| Crystal | Symmetry | System | Functional | Remark | Result |
|---|---|---|---|---|---|
| GaCrTiC | P-3m1 | Ti vacancy hopping, path: the easiest | ML-r2SCAN on a learned potential's paths | - | E_mig 3.40 eV |
| PbCr2SrO6 | R3 | T/K = 300 | ML-r2SCAN+U | - | κL (isotopically pure) 5.3 W m⁻¹ K⁻¹ |
| amorphous Zn0.52Sn0.29Si0.19O1.48 | - | - | ML-r2SCAN+rVV10 | a learned potential made the glass | density 5.29 g/cm^3 |
| NbFeBi3Sb2 | P-3 | - | ML-r2SCAN meta-GGA | - | predicted band-gap energy 0.00 eV |
| N6H17Cl3GeO2P2 | P-1 | - | ML-r2SCAN+rVV10 | - | formation energy from the elements -0.70 eV per atom |
| Ir3Ag/amorphous SiO2 | - | - | ML-r2SCAN meta-GGA | a learned potential made the glass | unrelaxed work of separation 0.46 J m-2 |
| Hf3ScN | P3m1 | - | ML-r2SCAN meta-GGA | - | shear modulus of elasticity 68 GPa |
| crystalline NbZrN2/amorphous ZrO2 | - | - | ML-r2SCAN meta-GGA | a learned potential made the glass | unrelaxed work of separation 2.41 J m-2 |
| Ba0.5Ca0.5GeO3/LaAl0.75Y0.25O3 on NdInO3(001) | - | - | an ML model of a dielectric-dependent hybrid with spin–orbit coupling | this method failed a lab check | VBO (Ba0.5Ca0.5GeO3 − LaAl0.75Y0.25O3) 0.02 eV |
| Cr(110) on CuAlO2(01−12) (delafossite structure) | - | - | ML-r2SCAN+rVV10 with HSE06 band edges | - | φBn 1.71 eV |
| amorphous In0.51Zn0.25Ga0.24O1.375 | - | - | ML-r2SCAN+rVV10 | a learned potential made the glass | energy of formation ΔEf -1.78 eV per atom |
| Ir2VTi | Pmmm | - | ML-r2SCAN meta-GGA | - | plasma energy ħω_p 4.38 eV |
| Zn4O4Se3 | Amm2 | - | ML-HSE06 hybrid DFT | - | predicted band-gap energy 1.10 eV |
| amorphous Ge20As18Si62 | - | - | an ML model of a learned potential | - | density 4.06 g/cm^3 |
| MgP8N14 | Cmcm | - | ML-HSE06 hybrid DFT | - | predicted band-gap energy 5.22 eV |
| Nb7V8Se32P | P1 | - | ML-r2SCAN+U | - | predicted band-gap energy 0.00 eV |
| amorphous B0.6Si0.4O1.7/Ga2AsP stack | - | - | ML-r2SCAN with hybrid band edges | a learned potential made the glass; this method failed a lab check | CBO (B0.6Si0.4O1.7 − Ga2AsP) 3.85 eV |
| Sc3Zr2AuN4 | R-3m | - | ML-r2SCAN meta-GGA | - | shear modulus of elasticity 102 GPa |
| PrGaO3 | Pnma | (110) surface | ML-r2SCAN+rVV10 | - | E_surf 1.69 J m-2 |
| SrN2Sb2O9 | Fmm2 | - | ML-HSE06 hybrid DFT | - | formation energy from the elements -1.06 eV per atom |
| NaNbO3/SrTi0.25Sn0.75O3 heterojunction on a (001) SrTiO3 substrate | - | - | an ML model of a dielectric-dependent hybrid with spin–orbit coupling | this method failed a lab check | VBO (NaNbO3 − SrSn0.75Ti0.25O3) 0.35 eV |
| P63/mcm Hf5Ge3(10-10) on Pnma YF3(010) | - | - | ML-r2SCAN+rVV10 with HSE06 band edges | this method failed a lab check | φBn 2.73 eV |
| MgPt5Zn2 | I4/mmm | - | ML-r2SCAN meta-GGA | - | formation energy from the elements -0.60 eV per atom |
| amorphous S78Si22 | - | - | ML-HSE06 hybrid DFT | a learned potential made the glass | predicted band gap excluding tail states 3.67 eV |